Source of all values: a machine-learned model estimating the named method's output, not calculations or measurements. Some random noise has been added.

The predicted pair binding energy for the first-neighbour pair formed by one Fe atom in place of a host Ge atom and the Cu_i defect in SiGe, ordered as zinc blende (the real alloy is random) (remark: all defects neutral), using ML-HSE06, is 1.5 eV.
The ML-HSE06 prediction for the defect-defect binding energy of the nearest-neighbour pair of the Nb interstitial and Pd at an interstitial site in Si (remark: all defects neutral) is 1.1 eV.
Our ML-HSE06 estimate of the pair binding strength (energy by which the neutral pair lies below its separate neutral constituents) for the nearest-neighbour configuration of Nb at a site normally held by Ge and Nb at a site normally held by Ge in SiGe, ordered as zinc blende (the real alloy is random) is about 0.6 eV.
What does ML-HSE06 give for the stepwise interstitial binding energy of the complex formed when one S atom in an interstitial position joins the vacancy-dopant cluster P3V in Si (remark: all defects neutral)? about 2.43 eV.
Estimated total binding energy (fully separated minus clustered, neutral charge states throughout) for a monovacancy with one C and three Ga substituted in its first shell in silicon (ML-HSE06): 4.36 eV.
In ML-HSE06, the pair binding energy (energy of the isolated neutral defects minus that of the neutral pair) associated with Sr occupying one Si site with an extra Hf atom between lattice sites as its nearest neighbour in Si (Fd-3m) is about 2.9 eV.
Note on the Se2Bi2V complex in Si (remark: all defects neutral): total cluster binding energy with ML-HSE06 is 9.2 eV.
Estimated trapping energy (energy released when the neutral cluster binds one more neutral interstitial) for Si containing an interstitial Mn atom attached to the vacancy-dopant cluster Sb2V (ML-HSE06): 2.5 eV.
Using ML-HSE06, we find that the pairing energy (isolated neutral defects minus neutral pair, positive if bound) for the Hf_Ge substitutional defect as a nearest neighbour of a single vanadium interstitial in SiGe (F-43m) is 1.17 eV.
Next is the 1NN complex of P at a site normally held by Si with the W_i defect in SiGe, ordered as zinc blende (the real alloy is random), where ML-HSE06 puts the complex binding energy (sum of the two neutral formation energies minus that of the neutral pair) at about 0.04 eV.
